# Machine-learning estimates for possibly hypothetical materials

When ScHf3Ni4 in Pmmm, orthorhombic is calculated with ML-DFT (r2SCAN), the reflectance at 450 nm is 40.2 %.

We ran ML-DFT (r2SCAN) on Y8Ni8Sn8IrPd7 in C2/m, monoclinic and found that its reflectance at 450 nm is 44.4 %.

We ran ML-DFT (r2SCAN) on HfTaGa in P63/mmc and found that its reflectance at 450 nm is 51.5 %.

When BaNi2PtIn in I-4m2, tetragonal is calculated with ML-DFT (r2SCAN), the reflectance at 450 nm is 50.1 %.

When ScZrPd4Ga2 in P-6m2, hexagonal is calculated with ML-DFT (r2SCAN), the reflectance at 450 nm is 45.6 %.

We ran ML-DFT (r2SCAN) on Sr3Mg2In2 in Immm, orthorhombic and found that its reflectance at 450 nm is 50.9 %.

When Co3NiSb4 in P63/mmc, hexagonal is calculated with ML-r²SCAN+rVV10, the reflectance at 450 nm is 41.1 %.

When Y3Mg3IrPt2 in P-62m, hexagonal is calculated with ML-DFT (r2SCAN), the reflectance at 450 nm is 47.1 %.

We ran ML-DFT (r2SCAN) on AlCu22Ni2Te16PbO2 in Fddd and found that its reflectance at 450 nm is 36.6 %.

We ran ML-DFT (r2SCAN) on MgFeNiPt in I-4m2, tetragonal and found that its reflectance at 450 nm is 59.2 %.

When Ba2Ga5Bi4Sb2Rh2 in I4/mmm, tetragonal is calculated with ML-DFT (r2SCAN), the reflectance at 450 nm is 54.1 %.

When Y2Zn2In3Ni8Ru24 in P-1, triclinic is calculated with ML-DFT (r2SCAN), the reflectance at 450 nm is 65.9 %.

We ran ML-DFT (r2SCAN) on YHfIr2 in Cmcm, orthorhombic and found that its reflectance at 450 nm is 44.3 %.

When ScNiAl in I4mm is calculated with ML-DFT (r2SCAN), the reflectance at 450 nm is 49.2 %.

When Nb4Mn3Fe in P4/mmm, tetragonal is calculated with ML-DFT (r2SCAN), the reflectance at 450 nm is 60.9 %.

We ran ML-DFT (r2SCAN) on CaIr2In9 in I41/amd, tetragonal and found that its reflectance at 450 nm is 58.9 %.